Machine-learning estimates, not calculations

Q: What does estimated HSE06 give for Mg on Si's site next to interstitial Be in alpha-quartz SiO2 in P3221?
A: The pair binding energy (Mg_Si′′ + Be_i^{•} -> (Mg_Si-Be_i)′, > 0 is attractive) is 3.2 eV.

Q: What does estimated r2SCAN give for Ga migration by the interstitial mechanism in La2O3 in P-3m1 (hexagonal, charge -1)?
A: The migration barrier is 0.82 eV.

Task: estimate the ML-estimated HSE06 result for As on Si's site next to interstitial Cu in diamond cubic Si in Fd-3m.
Answer: pair binding energy (As_Si^{•} + Cu_i^{×} + e⁻ -> (As_Si-Cu_i)^{×}, > 0 is attractive) 0.43 eV

Task: estimate the ML-predicted HSE06 result for Ga on Al's site next to P on Al's site in alpha-Al2O3 in R-3c (remark: shallow levels aren't counted).
Answer: E_c − ε(4-/6-) 0.11 eV

Task: estimate the ML-HSE06 result for the Mg–Ca complex (MgZr–CaHf) in ordered Hf0.5Zr0.5O2 in #7 (ordered alloy phase).
Answer: pair binding energy (n-type limit, E_F = E_c, > 0 is attractive) -0.54 eV

Task: estimate the ML-predicted HSE06 result for the Si–Ba complex (SiB–BaB) in cubic BAs.
Answer: pair binding energy (Ba_B^{×} + Si_B^{•} -> (Ba_B-Si_B)^{•}, > 0 is attractive) 0.18 eV

Q: What does estimated HSE06 give for the Mn–Mo complex (Mn_i–Mo_Zn) in ZnO (remark: shallow levels aren't counted)?
A: The ε(3+/2+) − E_v is 1.04 eV.

Task: estimate the surrogate r2SCAN result for interstitial Si (Si_i) diffusion in LaAlO3 in #167 (rhombohedral, charge state +4).
Answer: migration barrier 2.58 eV

Task: estimate the ML-predicted HSE06 result for Si on Sn's site next to Ti on Sn's site in rutile SnO2 in P42/mnm (remark: shallow levels aren't counted).
Answer: ε(2+/+) − E_v 0.2 eV

Task: estimate the ML-predicted HSE06 result for a germanium divacancy (VGe–VGe) in tetragonal GeO2.
Answer: pair binding energy (neutral pair from neutral constituents, > 0 is attractive) 1.62 eV

Q: What does ML-predicted HSE06 give for the Si–Si complex (SiN–SiAl) in AlN (remark: shallow levels aren't counted)?
A: The ε(+/0) − E_v is 1.83 eV.

Q: What does ML-HSE06 give for the C–S complex (C_i–S_P) in InP?
A: The pair binding energy (S_P^{•} + C_i^{••} -> (S_P-C_i)^{•••}, > 0 is attractive) is -0.74 eV.

Task: estimate the ML-estimated HSE06 result for the F–Nb complex (F_i–Nb_Hf) in monoclinic HfO2.
Answer: pair binding energy (E_F = E_v + E_g/2, > 0 is attractive) 0.35 eV

Task: estimate the ML-estimated r2SCAN result for vacancy-assisted diffusion of substitutional Ru on Si sites in SiC in #216 (3C, charge state +2).
Answer: migration barrier 6.06 eV

Q: What does surrogate r2SCAN give for interstitial Mo (Mo_i) diffusion in TiO2 in #136 (rutile, charge state +2)?
A: The migration barrier is 1.41 eV.

Q: What does estimated HSE06 give for F on O's site next to interstitial Li in monoclinic ZrO2 in P21/c (remark: shallow levels aren't counted)?
A: The ε(+/0) − E_v is 4.81 eV.